Properties predicted by machine learning for real and hypothetical materials:

Crystal, Symmetry, Theory, Result
R-3m NaInSe2(11-20) on I-42d CuAlS2(110), -, ML-r²SCAN+rVV10 with HSE06 band edges, VBO (NaInSe2 relative to CuAlS2) -0.58 eV
Cu4GaDyBaS6, "I41md, #109", ML-r2SCAN, E_form -1.12 eV/atom
ordered Cd0.5Zn0.5Sb2, "P212121, #19", ML-r²SCAN+rVV10, electron effective mass m* 0.167 m_e
CrIn2Br4, "I4/mmm, #139", ML-r²SCAN+U+rVV10, plasma energy 1.74 eV